Surrogate-model predictions

* SrMg(110) on YbPd(111): estimated r2SCAN+rVV10 work of separation 2.06 J/m²